Estimates, from a fitted model

Columns: ML-estimated fundamental band gap [electronvolts]; ML-estimated enthalpy of formation from the elements [eV/atom]; ML-estimated θ_D [K]; ML-estimated electronic dielectric constant
Ca3Sb0.98Te0.02As | 1.33 -1.24 290 9
Zn0.58Mn2.42O4 | 2.03 -2.01 490 5.0
Sr0.1Ca2.9AgO4 | 1.48 -2.49 470 5.0
Gd4O9Sr3 | 5.17 -3.51 360 3.9
FeK2Se8Si3 | 2.06 -0.83 190 5.0
C3LiMnN3 | 3.02 -0.10 330 3.5
In5P3Te3 | 1.03 -0.39 200 10
Be2ClN [Pna21] | 5.54 -1.44 670 3.5
Ba0.04Sr1.96HgS5 | 2.38 -1.32 230 5.4
GeSSe | 2.55 -0.40 190 5.6
Hg3Na2O8Si2 | 3.32 -1.84 270 3.4
Ca3MnO9Ru2 | 0.51 -2.27 480 7.7
Tb2Te0.19S2.81 | 2.37 -2.31 280 7.0
Li3S2Tl | 2.58 -1.15 240 5.2
K0.92Ag0.08LaS2 | 3.35 -2.09 260 4.6
CrSnTe3 | 0.20 -0.31 180 15